Estimates, from a fitted model

Columns: ML-estimated mean atomic volume [Å³]; ML-estimated Debye temperature [K]; ML-estimated enthalpy of formation ΔH_f [eV/atom]; ML-estimated temperature of fusion [K]
Nb1.58Ta0.42Se3 | 20.0, 260, -0.99, 1699
BaTbNiO4 | 13.49, 360, -2.71, 1769
Tm12Fe2.3Pb2.7 | 26.1, 200, -0.38, 1465
Ti2Co2Pt | 13.69, 360, -0.59, 1625
AsSn2Rh8 | 14.93, 300, -0.35, 1650
Fe2H3As3O9 | 12.18, 330, -1.30, 789
Cs2Zn3Te4 | 34.4, 150, -0.86, 1161
Hg3Au2Cl8 | 26.9, 100, -0.59, 481
Sr3Ti1.9Fe0.1O7 | 12.89, 520, -3.37, 2016
Rb5SiP3 | 32.6, 170, -0.56, 975
I2O7 | 14.39, 270, -0.14, 465
Er3K3As4S16 | 25.2, 220, -1.05, 981
LiNdMn2S6 | 19.47, 300, -1.28, 1254
ZnH12MoO9 | 8.75, 370, -1.22, 587
Rb3Tm2Ag4Cl13 | 27.7, 150, -1.80, 739
Ba2BiSn2 | 36.8, 160, -0.78, 1216